Rough figures, taken from calculations and perturbed at random.

Note that the approximate HSE06 complex binding energy (isolated defects minus complex) for neutral defects for the Sn_Zn–In_Zn pair in ZnO is about 0.03 eV.
For Mg on Hf's site next to N on O's site in HfZrO4 (Pc, an ordered alloy) (remark: the host may rearrange around Mg_Hf–N_O(0); the host may rearrange around Mg_Hf(0)), the approximate HSE06 complex binding energy (isolated defects minus complex) for neutral defects is about 2.8 eV.
We report the approximate HSE06 complex binding energy (isolated defects minus complex) for neutral defects for the P_Si–Ge_Si pair in 4H-SiC as about 0.4 eV.
For the complex binding energy (isolated defects minus complex) for neutral defects for the H_i–La_Hf pair in zircon-type HfSiO4, the approximate HSE06 value is 5.65 eV.
System: the S_N–Be_Al pair in AlN; functional: approximate HSE06; complex binding energy (isolated defects minus complex) for neutral defects: about 5.66 eV.
The approximate HSE06 functional places the complex binding energy (isolated defects minus complex) for neutral defects for the N_O–Ga_Zn pair in ZnO at 2.11 eV.
Entry for the F_i–C_O pair in bixbyite In2O3 (Ia-3) (remark: C_O–F_i(+2) can rearrange into a lower defect; F_i can rearrange into a lower defect): approximate HSE06 complex binding energy (isolated defects minus complex) for neutral defects = about 2.84 eV.
For Ge on Zr's site next to Sr on Zr's site in monoclinic ZrO2 (P21/c) (remark: the host may rearrange around Ge_Zr–Sr_Zr(0); the host may rearrange around Sr_Zr(0)), we find the approximate HSE06 complex binding energy (isolated defects minus complex) for neutral defects to be 1.47 eV.
At the approximate HSE06 level, the complex binding energy (isolated defects minus complex) for neutral defects for the Si_Sb–Be_Ga pair in GaSb is about 0.0 eV.
For a system consisting of the N_Se–N_Se pair in 2H-WSe2, the approximate HSE06 complex binding energy (isolated defects minus complex) for neutral defects is -0.14 eV.
Our approximate HSE06 estimate of the complex binding energy (isolated defects minus complex) for neutral defects for the H_i–Si_Ge pair in Ge is about 0.20 eV.
